a NaTlO2(10-14) [R-3m]/BaS(100) [Fm-3m] junction was studied in ML-r²SCAN+rVV10 with HSE06 band edges, where its valence band offset E_v(NaTlO2) − E_v(BaS) equals -0.79 eV. AlAs/Al0.25Ga0.75P grown on AlAs0.5P0.5(001) was studied in ML-HSE06+SOC (remark: this method failed a lab check), where its valence band offset E_v(AlAs) − E_v(Al0.25Ga0.75P) equals 0.04 eV. Within ML-r²SCAN, Tc3Y on amorphous Al2O3 (remark: a learned potential made the glass) is found to have a work of adhesion W_ad for rigid separation of 2.85 J/m2. Within ML-r²SCAN with HSE06's shift, amorphous Hf0.65Si0.28Al0.07O0.82N0.76 (remark: a learned potential made the glass; this method failed a lab check) is found to have an estimated optical gap E_opt from Tauc extrapolation of 3.67 eV. a Sb2Te(0001) [P-3m1] contact on BeS(110) [F-43m] was studied in ML-r²SCAN+rVV10 with HSE06 band edges (remark: this method failed a lab check), where its electron Schottky barrier equals 1.38 eV. Within ML-r²SCAN+rVV10, an In(001) contact to SnS2 monolayer is found to have a work of adhesion W_adh for rigid separation of 0.86 J/m2. RuAl6Ge2 (No. 189) was studied in ML-r²SCAN, quasi-harmonic to first order, where its mean linear thermal expansion coefficient at 300 K from r2SCAN equals 13.7 ppm/°C. Within ML-r²SCAN+rVV10 with HSE06 band edges, a TiTc(110) [Pm-3m] contact on InAs(110) [F-43m] (remark: this method failed a lab check) is found to have an electron Schottky barrier of -0.56 eV. The (001) surface of Co9Ni9InGaZn16 (Pmmm) was studied in ML-RPBE, where its RPBE-calculated hydrogen adsorption energy ΔE_H* equals -0.31 eV. Within ML-r²SCAN+rVV10, OsCu (No. 221) is found to have a ΔH_f of 0.26 eV per atom. Within ML-r²SCAN with HSE06 band edges, interstitial F in Y7O6F9 (C2) (in the growth that favours it most) (remark: further charges may be stable) is found to have a formation energy for E_F in the middle of the band gap of -0.66 eV. Al0.75Ga0.25N/In0.0625Al0.6875Ga0.25N grown on GaN(10−10) was studied in ML-HSE06+SOC (remark: this method failed a lab check), where its valence band offset E_v(Al0.75Ga0.25N) − E_v(In0.0625Al0.6875Ga0.25N) equals -0.06 eV. Within ML-r²SCAN, Zr in Ag at 600 K is found to have a grain boundary segregation free energy of -0.14 eV. A magnesium dopant on an aluminum site in Y3AlAs4 (No. 215) (optimal growth conditions for forming the defect) was studied in ML-r²SCAN with HSE06 band edges (remark: further charges may be stable), where its formation energy for E_F in the middle of the band gap equals 0.42 eV. Li4K2CuSi2O8 (No. 136) was studied in ML-r²SCAN and HSE06, where its static k value equals 7.4. Within ML-r²SCAN, Lu2Sc2Hf3O12 (No. 2) is found to have an electron effective mass m* of 2.49 m₀. A dilute Au solute in Tc (I-43m) was studied in ML-r²SCAN, where its heat of solution with respect to the pure elemental solute equals 0.48 eV. Within ML-r²SCAN+rVV10, amorphous Sb52Zr24P13As11 (remark: a learned potential made the glass) is found to have an elastic modulus (E) of 54 GPa. Within ML-r²SCAN, the (112) surface of In5Pb2Te2 (P4/nmm) is found to have an E_vac − E_F of 3.99 eV. Within ML-r²SCAN, O-terminated diamond(111) contacted by TiZn3 is found to have an interfacial energy γ of -5.24 J/m2. Within ML-r²SCAN+rVV10, AsO(Te2O7)(TeO4) (No. 143) is found to have an electron effective mass m* of 0.93 m₀. Within ML-r²SCAN and r²SCAN+rVV10, Sr3Sc2Sb4 (No. 62) is found to have a static k value of 18.0. the interface between Sb(0001) and CaF2(111) was studied in ML-r²SCAN+rVV10 (remark: this method failed a lab check), where its W_sep equals 0.20 J/m2. The (0001) surface of Nd2O3 (P-3m1) was studied in ML-RPBE, where its RPBE-calculated carbon adsorption energy ΔE_C* equals 4.80 eV.